| crystal | functional | grain boundary segregation free energy [eV] |
|---|---|---|
| copper in titanium at 750 K | ML-DFT (r2SCAN) | -0.41 |
| Y in hcp Co at 800 K | ML-DFT (r2SCAN) | -1.35 |